## amorphous Ge36S25Te22Se17
ML-r2SCAN+rVV10 results
remark: a learned potential made the glass
formation energy: -0.13 eV/atom

## amorphous Hf0.9Si0.06Zr0.04O0.8N0.8
ML-r2SCAN with HSE06's shift results
remark: a learned potential made the glass; this method failed a lab check
predicted Tauc gap: 3.26 eV

## Pd (100)–SnO monolayer interface
ML-r2SCAN+rVV10 with HSE06 band edges results
remark: this method failed a lab check
electron barrier: 2.08 eV

## InAlAs2 (110) contacted by Zr
ML-r²SCAN results
interface energy: -1.23 J/m²

## Pd3 Sb1 Sn2 [Pnma, no. 62]
ML-r2SCAN+rVV10 results
plasma frequency: 4.95 eV

## amorphous Lu2O3-Ta2O5 (33 mol% Ta2O5, balance Lu2O3)
ML-r2SCAN+rVV10 results
remark: a learned potential made the glass
Young's modulus: 116 GPa

## Cs3AlIn2As10 [R-3]
ML-r2SCAN+rVV10 results
hole mass: 1.20 m_e

## Ni3BaO4 [P2/c], (10-1) surface, from the bulk band edges
ML-r2SCAN+U results
ionization potential: 3.82 eV

## O2 Sb1 [C2/c, no. 15], temperature: 300 K
ML-r²SCAN results
isotopically pure lattice thermal conductivity: 9.9 W/(m K)

## Li1 P1 Zn1 [P4/nmm, no. 129], Zn vacancy defect (Vac_{Zn})
ML-HSE results
remark: further charges may be stable
transition level above valence band (0/-1): 0.01 eV

## trigonal Rb2PtC2 (11-20)/rhombohedral Ga2O3 (01-12) interface
ML-r2SCAN+rVV10 results
remark: this method failed a lab check
work of separation: 0.86 J/m²

## Cu (111)/Ta2Si (101) (CuAl2 structure) stack
ML-r2SCAN+rVV10 results
remark: this method failed a lab check
work of separation: 3.72 J/m²